Estimates, from a fitted model

For each compound: ML-estimated formation enthalpy [eV/atom]; ML-estimated mean atomic volume [Å³ per atom]
TaUS4: -1.46 21.1
ThPd2: -0.93 20.3
C5Th24: -0.26 27.9
CsPoCl3: -1.37 34.3
U0.5Ti2.5O6: -3.36 11.26
HoTh [Pm-3m, no. 221]: -0.05 32.1
U2Zr3 [P-3m1, no. 164]: -0.04 22.8
Th6Cl4S2 [P2_1/c, no. 14]: -1.84 25.0
PuSe2: -1.62 23.3
PaH4: -0.34 8.89
SrPuO3: -3.45 15.48
U3N2: -1.04 16.33
U14Cu51: -0.02 15.05
Na2ThBN3: -1.11 14.71
NpAl2Ge6: -0.25 19.14
UMg: 0.07 24.5
ThO: -3.09 16.29
Sc2Th: -0.08 27.5
PaB13: -0.33 7.99
PuI4: -1.23 40.3
UGa2O6: -2.67 12.71
PuTiO4: -3.47 12.24
U2SiH4S10: -0.87 21.3
Ag3NpO4: -1.56 14.59
PaFeO4: -2.90 12.28
AmBr2: -2.00 31.8
Rb10Pu2Se3Cl30: -1.66 30.0
AmBr3: -2.00 29.6
Na4UPa2F20: -3.57 14.90
UH2O6: -1.62 12.96
PaSe: -1.39 22.9
ThTiSe4: -1.56 24.0